Output of a DFT surrogate for possibly hypothetical materials (not simulated directly):

## yttrium iron vanadium oxide (Y2FeVO7) (space group Imma), temp. 300 K
ML-r2SCAN+U results
volumetric heat capacity at constant volume: 2.78 MJ/(m³ K)

## Aurivillius-phase Bi2W2O9 (space group Pbcn), niobium dopant on a tungsten site, under the most favorable growth conditions for the defect
ML-r2SCAN with HSE06 band edges results
remark: further charges may be stable
defect formation energy at the valence band maximum (q = +2): 0.78 eV

## ScAuZnIn intermetallic (space group F-43m)
ML-DFT-r2SCAN results
plasmonic quality factor −ε1/ε2 at 633 nm: 0.38

## CaCrP4O12 (space group C2/c)
ML-r2SCAN+U results
maximum local magnetic moment: 3.12 μB

## gallium indium phosphide (GaIn4P5) (space group Imm2), magnesium dopant on an indium site, under the most favorable growth conditions for the defect
ML-r2SCAN with HSE06 band edges results
remark: further charges may be stable
defect formation energy at the valence band maximum (q = -1): 1.11 eV

## Ag2SiP2S (space group Cmc2_1)
ML-GW (G0W0 from r2SCAN) results
estimated band-gap energy (incl. SOC): 1.37 eV

## LiB3H8 (space group Pmn21)
ML-r2SCAN+rVV10 and r2SCAN results
wavenumber of the highest-lying longitudinal polar phonon: 2686 cm^-1

## KSi2 (space group P-3m1)
ML-DFT-r2SCAN results
energy of cohesion: 3.38 eV/atom

## Ir4Cr5Mo (space group P4/mmm)
ML-DFT-r2SCAN results
spontaneous magnetization: 0.014 T

## cesium aluminum arsenide (Cs3AlAs2) (space group P-1), barium dopant on a cesium site, under the most favorable growth conditions for the defect
ML-r2SCAN+rVV10 with HSE06 band edges results
remark: further charges may be stable
defect formation energy at the valence band maximum (q = +1): -0.37 eV

## TbFe2Zn2 (space group I4/mmm)
ML-DFT-r2SCAN results
reflectance (λ = 550 nm): 55.3 %

## rubidium gold selenide (RbAuSe) (space group Cmcm)
ML-r2SCAN+rVV10 results
estimated volume deformation potential of the minimum direct band gap: -0.36 eV

## Fd-3m Si(111) on I-4 ZnAl2Te4(100)
ML-r2SCAN+rVV10 with HSE06 band edges results
barrier height for electrons going from ZnAl2Te4 to Si: -0.77 eV

## Lu(SH)3 (space group P6_3/m)
ML-DFT-r2SCAN results
h⁺ polaron eff. mass: 1.28 m_e

## AgCuS (space group Pnma)
ML-DFT-r2SCAN results
energy offset ΔE to the next same-spin valence band: 0.019 eV

## Sr4Ca3TiIn16As16 (space group P-1), temp. 300 K
ML-DFT-r2SCAN results
κ_lat (grain size 100 nm): 0.99 W/(m K)

## Ti2MoCoPt2Al2 (space group Cm)
ML-DFT-r2SCAN results
longitudinal speed of sound: 5.60 km s⁻¹

## Mg3Cu2Si12Ir2PdRh4 (space group P-6m2)
ML-r2SCAN+rVV10 results
volume: 14.7 A^3/atom

## Sm2TeO6 (space group P321)
ML-DFT-r2SCAN results
second-order elastic constant C44: 63.9 GPa

## NiGe2SiO7 (space group R-3c), iodine dopant on an oxygen site, under the most favorable growth conditions for the defect
ML-r2SCAN with HSE06 band edges results
remark: further charges may be stable
defect formation energy at the valence band maximum (q = -1): 10.37 eV

## Ta5Ti4Cr intermetallic (space group P4/mmm)
ML-DFT-r2SCAN results
imaginary part of the interband dielectric function at 0.5 eV: 105

## FePt6In (space group P4/mmm)
ML-DFT-r2SCAN results
lowest plasma frequency ωp: 4.05 eV

## Al2InCo2PtRh2 (space group P1)
ML-DFT-r2SCAN results
K/G: 2.29

## rubidium lithium zinc fluoride (RbLi2Zn2F7) (space group I4/mmm)
ML-r2SCAN with spin–orbit coupling results
spin splitting of the conduction band: 0.0 meV